* GaGe₂SbTe₅ [P3m1]: ML-r2SCAN+rVV10 shear modulus 14.8 GPa
* ordered Sc₄.₅In₁.₅N [P4/mmm]: ML-HSE06 predicted band gap 0.00 eV